Within ML-r2SCAN, the point defect V$_\text{O}^{0}$ in germanium dioxide (GeO$_{2}$) in P3$_{1}$21, no. 152 (O-rich growth conditions) is found to have a formation energy E$_{f}$ of 3.45 eV.
Within ML-r2SCAN, KEr$_{2}$Cu$_{3}$S$_{5}$ in Cmcm, no. 63 is found to have a bulk modulus K of 65 GPa.
Ca$_{3}$GeTe in P$\bar{3}$m1, no. 164 was studied in ML-HSE06, where its predicted bandgap equals 0.89 eV.
A neutral Se vacancy in Hg2BeSe3 in Cc (Se-rich) was studied in ML-r²SCAN+rVV10, where its formation energy E$_{f}$ equals 1.57 eV.
Within ML-r²SCAN+rVV10, C$_{8}$H$_{22}$I$_{6}$N$_{2}$Pb in P2$_{1}$/c, no. 14 is found to have a m$_{h}$ of 0.58 m_e.
melt-quenched amorphous Ge$_{26}$As$_{7}$Se$_{53}$S$_{14}$ was studied in ML-r²SCAN with HSE06's shift (remark: a learned potential made the glass; this method failed a lab check), where its predicted E$_{g}$ (Tauc) equals 1.76 eV.
TaRu on 4H-SiC(000-1) was studied in ML-r2SCAN, where its interfacial energy γ equals 1.23 J/m^2.
The (001) surface plane of La$_{3}$Cu$_{2}$ in I4/mmm, no. 139 was studied in ML-RPBE, where its DFT-RPBE OH adsorption energy equals -1.78 eV.